- tetragonal Be4As2Te in P42/nmc, No. 137: ML-r²SCAN speed of longitudinal sound waves 5.81 km/s
- monoclinic FeY2Li2S5 in C2/m, No. 12: ML-r2SCAN+rVV10 speed of longitudinal sound waves 5.52 km/s